In13Na9O38Pb3Pd4 (No. 2) by ML-r2SCAN -> widest phonon gap 10 cm-1